Surrogate-model predictions

According to ML-estimated HSE, La on Ti's site next to Nb on Ti's site in anatase TiO2 [I41/amd] has an E_bind (neutral defects, positive means attraction) of 2.67 eV.
According to ML-estimated HSE, the (N_O + Sn_Hf) complex in m-HfO2 has an E_bind ((N_O-Sn_Hf)^•••• from N_O^•••• + Sn_Hf^×, positive means attraction) of 0.36 eV.
According to estimated HSE, the (Nb_Ga + S_O) complex in monoclinic Ga2O3 has an E_bind (Fermi level in the middle of the gap, positive means attraction) of -0.27 eV.
At the ML-predicted HSE level, the (C_O + Na_i) complex in alpha-SnO [P4/nmm, #129] shows an E_bind (neutral defects, positive means attraction) of 0.27 eV.